Task: estimate the ML-r²SCAN result for LaCu2Ag (R-3m, rhombohedral).
Answer: resistivity at 300 K 25 μΩ cm

Task: estimate the ML-GGA-PBEsol result for Th2Cu3Ni3Ge (I422, tetragonal).
Answer: resistivity at 300 K 39 μΩ cm

Q: What does ML-GGA-PBEsol give for Au8Al (I4/mmm, tetragonal)?
A: The resistivity at 300 K is 8 μΩ cm.

Task: estimate the ML-r²SCAN result for La3Ni4Al2 (C2/m, monoclinic).
Answer: resistivity at 300 K 82 μΩ cm

Task: estimate the ML-r²SCAN result for La6Pt2C (P21/c, monoclinic).
Answer: resistivity at 300 K 299 μΩ cm

Task: estimate the ML-PBEsol + SOC result for Ba4Y6Ti4Si6Pd5 (Fdd2, orthorhombic).
Answer: resistivity at 300 K 214 μΩ cm

Task: estimate the ML-PBEsol + SOC result for S2MgPt2 (Immm, orthorhombic).
Answer: resistivity at 300 K 35 μΩ cm

Q: What does ML-PBEsol + SOC give for Y3CuAs3Rh2 (P63/mmc, hexagonal)?
A: The resistivity at 300 K is 54 μΩ cm.

Q: What does ML-r²SCAN give for Zr2Zn2Al (Cmmm, orthorhombic)?
A: The resistivity at 300 K is 38 μΩ cm.

Task: estimate the ML-r²SCAN result for Sc3RhGaPd2Si2 (Amm2).
Answer: resistivity at 300 K 48 μΩ cm

Task: estimate the ML-r²SCAN result for Ti3Mo3Ge2Zn (P-62m, hexagonal).
Answer: resistivity at 300 K 95 μΩ cm

Task: estimate the ML-GGA-PBEsol result for CaIn2Ga4 (Cmcm, orthorhombic).
Answer: resistivity at 300 K 31 μΩ cm

Task: estimate the ML-r²SCAN result for SnP (I4mm).
Answer: resistivity at 300 K 8 μΩ cm

Task: estimate the ML-PBEsol + SOC result for Sr2Rh3Sb (R-3m).
Answer: resistivity at 300 K 34 μΩ cm

Task: estimate the ML-PBEsol + SOC result for NbMn3Co2Ge2 (P-4m2).
Answer: resistivity at 300 K 88 μΩ cm

Task: estimate the ML-r²SCAN result for Ti4YbN5 (I4/m).
Answer: resistivity at 300 K 34 μΩ cm

Task: estimate the ML-r²SCAN result for LaMgBe12Fe (R3m).
Answer: resistivity at 300 K 43 μΩ cm

Task: estimate the ML-GGA-PBEsol result for SiPt3Bi8 (P2/m, monoclinic).
Answer: resistivity at 300 K 24 μΩ cm

Task: estimate the ML-GGA-PBEsol result for Ba2VS4 (I4/mmm, tetragonal).
Answer: resistivity at 300 K 101 μΩ cm

Q: What does ML-r²SCAN give for LiCa4Ga (F-43m, cubic)?
A: The resistivity at 300 K is 57 μΩ cm.

Q: What does ML-r²SCAN give for RhPtZn2 (Fm-3m, cubic)?
A: The resistivity at 300 K is 3.1 μΩ cm.

Task: estimate the ML-r²SCAN result for Hf3Mn5Al5Co2 (P3m1, trigonal).
Answer: resistivity at 300 K 118 μΩ cm

Q: What does ML-r²SCAN give for Y2ScRh3 (Pnma, orthorhombic)?
A: The resistivity at 300 K is 17 μΩ cm.

Task: estimate the ML-r²SCAN result for W3ZnSi (Cmcm, orthorhombic).
Answer: resistivity at 300 K 35 μΩ cm